# Predictions of a model fitted to DFT (not first-principles results)

When 1L WSSe (Se side down) contacted by Au(111) is calculated with ML-r²SCAN+rVV10, the unrelaxed work of separation is 0.60 J/m².
When Ag2NiI4 (I-42m, No. 121) is calculated with ML-HSE06 hybrid DFT, the predicted band gap is 2.32 eV.
When Ti3SiC2 on β-Ga2O3(-201) is calculated with ML-r2SCAN meta-GGA, the interface energy is -3.55 J/m².
We ran ML-r²SCAN+rVV10 on monolayer MoS2 on RhTe2 and found that its unrelaxed work of separation is 0.31 J/m².
When the Sr3P2O8(01-15)/Cu2ZnSiTe4(001) interface is calculated with ML-r²SCAN+rVV10 (remark: this method failed a lab check), the work of separation is 0.54 J/m².
We ran ML-r²SCAN with HSE06 band edges on a ZrIr2/CdTe(110) stack (remark: this method failed a lab check) and found that its electron barrier is 0.00 eV.
When Sc solute in Cu at 500 K is calculated with ML-r2SCAN meta-GGA, the free energy of segregation to grain boundaries is -0.84 eV.
We ran ML-r²SCAN+rVV10 with HSE06 band edges on Nb6C5(110) on a SnNb2O6(001) substrate (remark: this method failed a lab check) and found that its electron barrier is 0.46 eV.
When the (0 0 1) surface of GeW2O7 (P-1, No. 2) is calculated with ML-RPBE, the adsorption energy of OH by RPBE is 0.65 eV.
When NaTa0.5Sb0.5O3/PbTi0.75Ge0.25O3 on SrHf0.75Ti0.25O3(001) is calculated with an ML model of a dielectric-dependent hybrid + SOC (remark: this method failed a lab check), the electron barrier from the first layer into the second is -0.82 eV.
When CdxMg1−xTe (x = 0.8125)/Zn0.3125Cd0.6875Se0.125Te0.875, coherently strained to (001)-oriented MgTe is calculated with ML-HSE06 + SOC (remark: this method failed a lab check), the electron barrier from the first layer into the second is -0.20 eV.
When a V3Pd/AlN(0001) stack is calculated with ML-r2SCAN meta-GGA, the interface energy is 2.26 J/m².
When Re(0001) deposited on La2O3(0001) (A-type sesquioxide type) is calculated with ML-r²SCAN+rVV10 (remark: this method failed a lab check), the work of separation is 1.34 J/m².
We ran ML-r2SCAN meta-GGA on a dilute Zn dopant in scandium (P63/mmc, No. 194) and found that its heat of solution from its element is -0.42 eV.
When a Mg substitutional on Ga (Mg_Ga) in AGS (Pna21, No. 33) is calculated with an ML model of the study of a defect (r²SCAN, against HSE06's band edges) (remark: further charges may be stable), the defect's formation energy in mid-gap, under the growth that favours it is 0.26 eV.
We ran ML-r²SCAN+rVV10 on the cubic C(100)/tetragonal PbTiO3(100) interface (remark: this method failed a lab check) and found that its work of separation is 2.94 J/m².
When a neutral O-site vacancy (V_O) in Sr3Al3NbSi2O14 (P321, No. 150) (O-rich) is calculated with ML-r2SCAN meta-GGA, the formation energy is 6.15 eV.
When Mg3In2Te6 (R3, No. 146) is calculated with ML-r2SCAN meta-GGA, the mean lattice thermal conductivity with one isotope of each element at 300 K by the Boltzmann equation in r2SCAN is 2.51 W/(m K).
We ran ML-r2SCAN meta-GGA on a crystalline Ru3Pt/HfSiO4 gate stack (remark: a learned potential made the glass; this method failed a lab check) and found that its effective work function is 5.09 eV.
We ran ML-r2SCAN meta-GGA on the (11-20) surface of HfNbN (P3m1, No. 156) and found that its surface energy is 2.59 J/m².
When the (01-12) surface of Mg3SeTe2 (P-3m1) is calculated with ML-r²SCAN+rVV10, the ionization potential is 4.93 eV.
When a S substitutional on F (S_F) in BaTeF6 (P212121, No. 19) is calculated with ML-DD-RSH-CAM (remark: further charges may be stable), the transition level above valence band (0/-1) is 4.13 eV.
We ran ML-r²SCAN with HSE06's shift on amorphous Hf58Te42 oxide (remark: a learned potential made the glass; this method failed a lab check) and found that its predicted Tauc gap is 3.96 eV.
When LiV(HPO4)2 (P21212) (at 300 K) is calculated with ML-r²SCAN+U, the isotopically pure lattice thermal conductivity is 3.09 W/(m K).
We ran ML-r2SCAN meta-GGA on MgBeSn2As4 (I-4, No. 82) and found that its predicted band gap is 0.91 eV.
When amorphous 45.1GeO2·22Nb2O5·32.9ZnO is calculated with ML-r²SCAN+rVV10 (remark: a learned potential made the glass), the Young's modulus is 68 GPa.
When a V2B3/GaN(000-1) stack is calculated with ML-r2SCAN meta-GGA, the interface energy is 2.25 J/m².
We ran ML-DFT (PBEsol) on the (102) surface of LaMg4Zn (I4mm) and found that its work function is 3.52 eV.
When BaSrCaBN3 (P1, No. 1) is calculated with ML-r2SCAN meta-GGA, the shear modulus is 21.5 GPa.
When RbHg2O2Br (P6222) (at 300 K) is calculated with ML-r²SCAN+rVV10, the isotopically pure lattice thermal conductivity is 0.96 W/(m K).
We ran ML-r2SCAN meta-GGA on the Te_Pt–Pt_Te double antisite in Pt3Te2 (C2/c, No. 15) (charge: 0) and found that its energy to exchange two nearby atoms is 2.50 eV.
When CaSnH4 (R-3m, No. 166) is calculated with ML-HSE06+D3, the formation energy is -0.26 eV per atom.